cubic GeTe(110) covered by SnS(100); ML-r2SCAN+rVV10 (remark: this method failed a lab check); separation work: 0.37 J m⁻²
CaCo4Fe5Ni6O21 (P-1), for T = 300 K; ML-r2SCAN+U+rVV10; isotopically pure lattice thermal conductivity: 11.6 W/(m·K)
P3Sc4Se (Cmmm); ML-PBEsol + spin-orbit coupling; ρ(300 K): 14.5 μΩ cm
YTaO4 (Pna21), temperature: 300; ML-r2SCAN; average LTC at 300 K excluding isotope scattering, from r2SCAN Boltzmann transport calculations: 4.8 W/(m·K)
Cu3La8NaP4S20 (R3m); ML-r2SCAN (remark: without LO-TO splitting); maximum zone-center phonon frequency (no LO-TO splitting): 527 1/cm
SnCr on top of a-ZrO2; ML-r2SCAN (remark: a learned potential made the glass; this method failed a lab check); effective work function: 4.24 eV
O6V2Zr (Cmc21); ML-r2SCAN+rVV10; E_form: -2.98 eV atom⁻¹
interface of GaAs0.125Sb0.875 with Al0.1875Ga0.8125As0.375Sb0.625, (110) orientation, at the in-plane lattice constant of InP; ML-HSE06 + spin-orbit coupling (remark: this method failed a lab check); valence band step from the second layer to the first layer: 0.34 eV
C18H13AuFP (C2); ML-HSE06; predicted bandgap: 4.04 eV
Ni(100) on a BAsO4(100) substrate; ML-r2SCAN+rVV10 with HSE06 band edges (remark: this method failed a lab check); electron injection barrier: 1.63 eV
AsScSe3 (Pnma), temperature: 300; ML-r2SCAN+rVV10; average LTC at 300 K excluding isotope scattering, from r2SCAN Boltzmann transport calculations: 2.85 W/(m·K)
crystalline AlV on amorphous HfO2; ML-r2SCAN (remark: a learned potential made the glass; this method failed a lab check); effective work function: 3.71 eV